Output of a DFT surrogate for known or invented materials.

monoclinic Cu₂ZnGeSe₂S₂ (space group #5) | ML-r2SCAN shifted to the HSE06 gap | efficiency of an ideal solar cell 0.5 μm thick by direct absorption: 32.1 %